Estimated by a model fitted to DFT

hexagonal GaN, defect pair of a phosphorus dopant on a nitrogen site and an yttrium dopant on a gallium site by estimated hybrid DFT (HSE06) => complex binding energy (P$_\text{N}^{0}$ + Y$_\text{Ga}^{0}$ ⇌ (P$_\text{N}$–Y$_\text{Ga}$)$^{0}$, positive means attraction) -0.44 eV
corundum (Al$_2$O$_3$), defect pair of a carbon dopant on an aluminum site and an iron dopant on an aluminum site by ML-hybrid DFT (HSE06) => complex binding energy (C$_\text{Al}^{0}$ + Fe$_\text{Al}^{-1}$ ⇌ (C$_\text{Al}$–Fe$_\text{Al}$)$^{-1}$, positive means attraction) 1.09 eV
diamond-cubic Ge [Fd-3m], defect pair of a selenium substitutional and a lithium interstitial defect by surrogate hybrid DFT (HSE06) => complex binding energy (neutral pair from neutral constituents, positive means attraction) 0.16 eV
4H-SiC [P63mc], Al on Si's site next to N on C's site by estimated hybrid DFT (HSE06) => complex binding energy (E$_F$ at midgap, positive means attraction) 0.96 eV